formula, method, interface dipole [eV]
ZrW2 (110) on a trigonal La2O3 (0001) substrate, ML-r²SCAN+rVV10, 1.64